Estimated by a model fitted to DFT

When Mn5Si3-type Y5Si3(10-10) on top of rhombohedral Ni3Se2(10-11) is calculated with surrogate r²SCAN+rVV10, the work of separation (WoS) is 2.42 J m⁻².

When Ag(001)/Li2CO3(001) is calculated with surrogate r²SCAN+rVV10 (remark: this method failed a lab check: a work of adhesion's change between two substrates), the interfacial cleavage energy is 0.41 J m⁻².

When Pm-3m VTc(110) on P-62m TaN(10-10) is calculated with surrogate r²SCAN+rVV10, the work of separation (WoS) is 4.57 J m⁻².

When orthorhombic Ru5Si3(110) on top of hexagonal Zr5Si3(10-10) is calculated with surrogate r²SCAN+rVV10, the work of separation (WoS) is 4.54 J m⁻².

We ran surrogate r²SCAN+rVV10 on tetragonal TiAl(001) on top of rhombohedral CuGaO2(01-12) (remark: this method failed a lab check: work of separation) and found that its work of separation (WoS) is 3.07 J m⁻².

When orthorhombic OsP2(001) on top of hexagonal MoSe2(0001) is calculated with surrogate r²SCAN+rVV10, the work of separation (WoS) is 0.86 J m⁻².

We ran surrogate r²SCAN+rVV10 on bcc V(111) on top of hexagonal Re(0001) and found that its work of separation (WoS) is 5.49 J m⁻².

When cubic ZrMo2(110) on top of hexagonal AlB2(0001) is calculated with surrogate r²SCAN+rVV10, the work of separation (WoS) is 4.62 J m⁻².

When Pd(001) on Mo2B(101) (CuAl2 structure) is calculated with surrogate r²SCAN+rVV10 (remark: this method has passed no lab check, and failed one on pairs that react), the interfacial cleavage energy is 4.82 J m⁻².

We ran surrogate r²SCAN+rVV10 on hexagonal NbSi2(0001) on top of TiSi2(001) [Fddd] and found that its work of separation (WoS) is 4.71 J m⁻².

We ran surrogate r²SCAN+rVV10 on Pd(111)/YAlO3(001) (remark: this method failed a lab check: a work of adhesion's change between two substrates) and found that its interfacial cleavage energy is 1.5 J m⁻².

We ran surrogate r²SCAN+rVV10 on hexagonal Mg(10-11) on top of cubic ZrN(100) and found that its work of separation (WoS) is 1.45 J m⁻².